Surrogate-model predictions

crystal & case & method & remark & result \\
\hline
cubic GaP & Li_Ga–Y_Ga complex & ML-predicted HSE06 hybrid DFT & shallow levels aren't counted & E_CBM - E(0/-) 2 eV \\
corundum (Al2O3) & Be_Al–C_i complex & ML-estimated HSE06 hybrid DFT & - & pair binding energy (Be_Al^{-} + C_i^{2+} ⇌ (Be_Al–C_i)^{+}, positive if bound) 2.57 eV \\